Within ML-r2SCAN, triclinic Sr2CaAlGa4Sn7 (P-1, no. 2) is found to have a bulk elastic modulus of 44 GPa.
PuAm2O6 (P-3m1) was studied in ML-r2SCAN+U, where its bulk elastic modulus equals 180 GPa.